# Estimates from a network trained on simulations

formula & space group & functional & bulk modulus [GPa] \\
\hline
rhombohedral Co$_3$RuO$_6$ & R$\bar{3}$ & ML-r²SCAN+U & 195 \\
monoclinic Ca$_5$Sn$_2$O$_9$ & C2 & ML-r2SCAN meta-GGA & 116 \\
orthorhombic Ni$_2$As$_4$O$_{11}$ & Pca2$_1$ & ML-r2SCAN meta-GGA & 92 \\
orthorhombic Ti$_4$Os$_3$O$_{14}$ & Cmcm & ML-r2SCAN meta-GGA & 252 \\
Na2SrMnV2O8 & P21/c & ML-r²SCAN+U & 73 \\
triclinic HfCoSiAs$_3$ & P$\bar{1}$ & ML-r2SCAN meta-GGA & 109 \\
rhombohedral Mn$_3$GdI$_7$ & R$\bar{3}$ & ML-r²SCAN+U+rVV10 & 17 \\
monoclinic RbZn(HSeO$_3$)$_2$Br & P2/c & ML-r2SCAN meta-GGA & 25 \\
tetragonal LaCoSi$_3$Pt & P4mm & ML-r2SCAN meta-GGA & 141 \\
Sr4Ga4Ag3Ge7 & R-3 & ML-r2SCAN meta-GGA & 59 \\
orthorhombic InRh$_6$Al$_5$ & Cmmm & ML-r2SCAN meta-GGA & 209 \\
Sr5CuBi8Pt2Rh6 & P-1 & ML-r2SCAN meta-GGA & 80 \\